- CrSnTeO₆ [Pc, no. 7]: ML-DFT-r2SCAN effective mass of electrons 0.54 m₀
- HfY₂Ca₂O₇ [P4/nmm, no. 129]: ML-DFT-r2SCAN effective mass of electrons 0.66 m₀
- Ag3Ge5As6 [I-4]: ML-DFT-r2SCAN effective mass of electrons 0.205 m₀
- AuLa₁₅O₂₃ [Cm, no. 8]: ML-DFT-r2SCAN effective mass of electrons 1.76 m₀